Output of a DFT surrogate for real and hypothetical materials:

an ML model of a dielectric-dependent hybrid+SOC gives β-Al1.25Ga0.75O3/β-Al0.75Ga1.25O3 on β-Al0.25In0.25Ga1.5O3(010) (remark: this method failed a lab check) a CBO (second layer relative to the first layer) of -0.51 eV. ML-r2SCAN predicts that YTi2Co9 (space group R-3m) has an intraband plasma frequency of 2.89 eV. ML-r2SCAN gives orthorhombic Ag2HfO3 (space group P2_12_12_1) a r2SCAN electronic dielectric constant of 5.55. ML-r2SCAN gives trigonal Rb2NaF6 (space group P-3m1) a rigidity modulus of 13.3 GPa.